Machine-learning estimates, not calculations

formula	case	method	remark	transition level above valence band (+2/+1) [eV]
4H-SiC	In at a site normally held by C paired with F occupying one Si site at nearest-neighbour distance	surrogate HSE06	shallow levels aren't counted	0.93